Estimates for ideal, clean interfaces

Crystal & Method & Remark & Work of separation [J/m^2] \\
\hline
P$\bar{6}$m2 WN(10$\bar{1}$0)/Fd$\bar{3}$m Si(100) junction & ML-estimated r²SCAN+rVV10 & this method failed a lab check: work of separation & 1.7 \\
P4/nmm TaMoN(001)/Cmc2$_{1}$ Gd$_{3}$GaO$_{6}$(110) junction & ML-estimated r²SCAN+rVV10 & this method failed a lab check: work of separation & 1.2 \\
Pm$\bar{3}$m FeRh(110)/Fddd Sc$_{2}$S$_{3}$(001) junction & ML-estimated r²SCAN+rVV10 & this method failed a lab check: work of separation & 1.64 \\
I41/a BaMoO4(001) on Ibam SiS2(010) & ML-estimated r²SCAN+rVV10 & - & 0.33 \\
Fm$\bar{3}$m Rh(100)/I4$_{1}$/a HfGeO$_{4}$(001) junction & ML-estimated r²SCAN+rVV10 & this method failed a lab check: work of separation & 1.51 \\
P6$_{3}$/mmc NbSe$_{2}$(0001)/P$\bar{3}$m1 CaMg$_{2}$Sb$_{2}$(0001) junction & ML-estimated r²SCAN+rVV10 & this method failed a lab check: work of separation & 0.71 \\
Pm-3m TiIr3(110) on P42/mnm Ti2N(110) & ML-estimated r²SCAN+rVV10 & - & 5.81 \\
Fm$\bar{3}$m Au(111)/P6$_{3}$/mmc Ti$_{2}$GaN(0001) junction & ML-estimated r²SCAN+rVV10 & - & 4.8 \\
P63/mmc Zr(0001) on Pm-3m PrMg(110) & ML-estimated r²SCAN+rVV10 & - & 2.29 \\
P6/mmm TaB$_{2}$(10$\bar{1}$1)/Pm$\bar{3}$m CoGa(110) junction & ML-estimated r²SCAN+rVV10 & - & 3.09 \\
R-3c Al2O3(0001) on R-3 MgPdF6(0001) & ML-estimated r²SCAN+rVV10 & - & 1.29 \\
interface between Be(0001) and β-silicon nitride-structured Si$_{3}$N$_{4}$(0001) & ML-estimated r²SCAN+rVV10 & this method failed its lab check & 1.29 \\
Pnma SrSnO$_{3}$(001)/R$\bar{3}$c AlF$_{3}$(11$\bar{2}$0) junction & ML-estimated r²SCAN+rVV10 & - & 1.55 \\
Fm$\bar{3}$m Au(111)/F$\bar{4}$3m NbFeSb(100) junction & ML-estimated r²SCAN+rVV10 & this method failed a lab check: work of separation & 2.36 \\
interface between K(110) and LaGaO$_{3}$(120) & ML-estimated r²SCAN+rVV10 & this method failed a lab check: a work of adhesion's change between two substrates & 0.76 \\
P$\bar{6}$m2 WN(0001)/Fd$\bar{3}$m Ge(111) junction & ML-estimated r²SCAN+rVV10 & this method failed a lab check: work of separation & 3.23 \\
Fm$\bar{3}$m Al(110)/P6$_{3}$/mcm Y$_{5}$Si$_{3}$(10$\bar{1}$0) junction & ML-estimated r²SCAN+rVV10 & - & 2.18 \\
P6$_{3}$/mmc Nb$_{2}$AlC(0001)/P6$_{3}$/mmc Ho(10$\bar{1}$1) junction & ML-estimated r²SCAN+rVV10 & - & 3.38 \\
I4/mcm CoSn$_{2}$(100)/Pnma SrH$_{2}$(011) junction & ML-estimated r²SCAN+rVV10 & this method failed a lab check: work of separation & 0.84 \\
P2$_{1}$/c MoO$_{2}$(010)/Fm$\bar{3}$m Al(100) junction & ML-estimated r²SCAN+rVV10 & - & 2.51 \\
I4/mmm Mn$_{2}$Au(001)/P4/nmm PrOI(001) junction & ML-estimated r²SCAN+rVV10 & this method failed a lab check: work of separation & 0.35 \\
R$\bar{3}$m RbYS$_{2}$(0001)/R$\bar{3}$m UO$_{2}$F$_{2}$(0001) junction & ML-estimated r²SCAN+rVV10 & - & 0.42 \\
P$\bar{6}$2m Pd$_{2}$Ge(10$\bar{1}$0)/P6$_{3}$/mmc InSe(0001) junction & ML-estimated r²SCAN+rVV10 & this method failed a lab check: work of separation & 0.78 \\
R$\bar{3}$m Ti$_{8}$C$_{5}$(01$\bar{1}$2)/Im$\bar{3}$m Na(100) junction & ML-estimated r²SCAN+rVV10 & - & 0.85 \\
Fm$\bar{3}$m Cu(111)/Pm$\bar{3}$m VTc(111) junction & ML-estimated r²SCAN+rVV10 & - & 3.76 \\
Im$\bar{3}$m Mo(110)/C2/m CoGe(001) junction & ML-estimated r²SCAN+rVV10 & - & 4.34 \\
P4$_{2}$/mnm IrO$_{2}$(100)/P4$_{2}$/m PdS(101) junction & ML-estimated r²SCAN+rVV10 & this method failed a lab check: work of separation & 1.61 \\
I41md NbP(101) on Pm-3m SmRh(110) & ML-estimated r²SCAN+rVV10 & - & 3.11 \\
P6$_{3}$/mmc BaAgSb(0001)/F$\bar{4}$3m AlAs(111)A junction & ML-estimated r²SCAN+rVV10 & - & 0.6 \\
Cd(0001) on Mo2N(001) (anti-anatase structure) & ML-estimated r²SCAN+rVV10 & this method has passed no lab check, and failed one on pairs that react & 1.85 \\
Ca(001) on B-ended W2B(001) (CuAl2 structure) & ML-estimated r²SCAN+rVV10 & this method has passed no lab check, and failed one on pairs that react & 2.44 \\
Fd$\bar{3}$m LuRh$_{2}$(100)/P6$_{3}$/mmc Ru(10$\bar{1}$1) junction & ML-estimated r²SCAN+rVV10 & - & 4.36 \\